Surrogate-model predictions for known or invented materials (not calculations).

Calculations on Mg5Sc4Al6O20 [P21/m] with ML-r²SCAN yield a rigidity modulus of 101 GPa.